{"formula": "orthorhombic CsBiHgS3", "sg": "Cmcm, no. 63", "xc": "ML-r2SCAN+rVV10 shifted to the HSE06 gap", "birefringence in the long-wavelength limit": 0.244}